Machine-learning estimates, not calculations

{"compound": "Fm3̄m Ir₂P(100)/I4/mcm CuAl₂(101) interface", "method": "ML-predicted r2SCAN+rVV10", "work of separation [J/m2]": 5.18}
{"compound": "Pm3̄m NdHg(110)/I4₁/amd HfSiO₄(101) interface", "method": "ML-predicted r2SCAN+rVV10", "remark": "this method failed a lab check: work of separation", "work of separation [J/m2]": 1.96}
{"compound": "Im-3m Nb(100) on P42/mnm MoO2(100)", "method": "ML-predicted r2SCAN+rVV10", "work of separation [J/m2]": 3.01}
{"compound": "Pm3̄n V₃Ge(100)/Fm3̄m ScSb(100) interface", "method": "ML-predicted r2SCAN+rVV10", "work of separation [J/m2]": 1.95}